crystal, space group, system, method, remark, result
HgCdS2, Pmn21, Nd on Hg's site, ML-HSE, further charges may be stable; 4f levels left out, (0/+1) charge transition level above the VBM 1.21 eV
BaMgScAg2, P321, (10-10) surface, ML-r²SCAN, -, surface formation energy 0.73 J/m^2
Se4Bi3Ge10, P4/mbm, -, ML-r²SCAN, -, bulk modulus B0 44.1 GPa
ScTa2V4, "I4/mmm, No. 139", -, ML-r²SCAN, -, room-temperature resistivity 94 micro-ohm cm